Estimated by a model fitted to DFT

monoclinic CuAl (10$\bar{1}$) on a hexagonal Ru (0001) substrate / ML-estimated r2SCAN+rVV10 / work of separation (WoS) 4.01 J/m^2
monoclinic MoO$_2$ (010) on a L10 MnPt (101) substrate / ML-estimated r2SCAN+rVV10 / work of separation (WoS) 1.92 J/m^2